Machine-learning estimates, not calculations

Compound & Method & Remark & Result \\
\hline
Nb$_5$N$_6$(0001) (P6$_3$/mcm) on Mg(10-10) (P6$_3$/mmc) & surrogate r2SCAN+rVV10 & - & work of separation (WoS) 1.88 J/m^2 \\
Co(111) (Fm-3m) on ThS$_2$(100) (Pnma) & surrogate r2SCAN+rVV10 & this method failed a lab check: work of separation & work of separation (WoS) 1.77 J/m^2 \\
Zr$_2$InN(0001) (P6$_3$/mmc) on TaTe$_4$(100) (P4/mcc) & surrogate r2SCAN+rVV10 & - & work of separation (WoS) 2.22 J/m^2 \\
NbSb$_2$(001) (C2/m) on Fe$_3$C(010) (Pnma) & surrogate r2SCAN+rVV10 & - & work of separation (WoS) 3.57 J/m^2 \\
Nb$_5$N$_6$(0001) (P6$_3$/mcm) on NdMg$_2$(111) (Fd-3m) & surrogate r2SCAN+rVV10 & - & work of separation (WoS) 2.8 J/m^2 \\
GaN(110) (F-43m) on Li$_3$Sb(100) (Fm-3m) & surrogate r2SCAN+rVV10 & - & work of separation (WoS) 1.98 J/m^2 \\
W(111) (Pm-3n) on MgGeAs$_2$(100) (I-42d) & surrogate r2SCAN+rVV10 & this method failed a lab check: work of separation & work of separation (WoS) 3.81 J/m^2 \\
TaNi$_3$(100) (Pmmn) on Cr$_3$C(001) (Pnma) & surrogate r2SCAN+rVV10 & - & work of separation (WoS) 5.13 J/m^2 \\
TiAl(101)/LaGaO$_3$(010) (orthorhombic perovskite structure) & surrogate r2SCAN+rVV10 & this method failed a lab check: a work of adhesion's change between two substrates & interfacial cleavage energy 2.86 J/m^2 \\
Sb(0001)/Pd-ended PdCoO$_2$(0001) (delafossite structure) & surrogate r2SCAN+rVV10 & this method has passed no lab check, and failed one on pairs that react & interfacial cleavage energy 2.61 J/m^2 \\
Sr$_3$SiO(001) (Pnma) on SrZrO$_3$(110) (Pm-3m) & surrogate r2SCAN+rVV10 & - & work of separation (WoS) 0.74 J/m^2 \\
SrHg(110) (Pm-3m) on InSb(110) (F-43m) & surrogate r2SCAN+rVV10 & this method failed a lab check: work of separation & work of separation (WoS) 1.14 J/m^2 \\
Zr$_2$Se(010) (Pnnm) on NdGa$_2$(0001) (P6/mmm) & surrogate r2SCAN+rVV10 & - & work of separation (WoS) 2.45 J/m^2 \\
V$_2$GaC(0001) (P6$_3$/mmc) on CdP$_2$(110) (Pna2$_1$) & surrogate r2SCAN+rVV10 & this method failed a lab check: work of separation & work of separation (WoS) 3.49 J/m^2 \\
V$_2$GaC(0001) (P6$_3$/mmc) on K(100) (Im-3m) & surrogate r2SCAN+rVV10 & - & work of separation (WoS) 0.89 J/m^2 \\
Ni$_3$P(110) (I-4) on YPd$_3$(100) (Pm-3m) & surrogate r2SCAN+rVV10 & - & work of separation (WoS) 2.96 J/m^2 \\
P-6m2 LiPd(0001) on Pm-3m YB6(110) & surrogate r2SCAN+rVV10 & - & work of separation (WoS) 2.64 J/m^2 \\
Pt(100) (Fm-3m) on V$_3$Sn(110) (Pm-3n) & surrogate r2SCAN+rVV10 & - & work of separation (WoS) 6.79 J/m^2 \\
Ni$_3$Sn$_4$(100) (C2/m) on Sc$_5$Si$_3$(0001) (P6$_3$/mcm) & surrogate r2SCAN+rVV10 & - & work of separation (WoS) 3.45 J/m^2 \\
Pnma BeAl2O4(010) on Pm-3m CsHgF3(100) & surrogate r2SCAN+rVV10 & - & work of separation (WoS) 2.3 J/m^2 \\
Cmcm ScSi(001) on Pnnm CaCl2(100) & surrogate r2SCAN+rVV10 & this method failed a lab check: work of separation & work of separation (WoS) 0.65 J/m^2 \\
WTe$_2$(001) (Pmn2$_1$) on NiSi(111) (Pnma) & surrogate r2SCAN+rVV10 & - & work of separation (WoS) 1.11 J/m^2 \\
FeNi$_3$(100) (Pm-3m) on PdCu$_3$(110) (Pm-3m) & surrogate r2SCAN+rVV10 & - & work of separation (WoS) 3.29 J/m^2 \\
Li(110)/Ti$_2$N(110) (anti-rutile structure) & surrogate r2SCAN+rVV10 & this method has passed no lab check, and failed one on pairs that react & interfacial cleavage energy 1.95 J/m^2 \\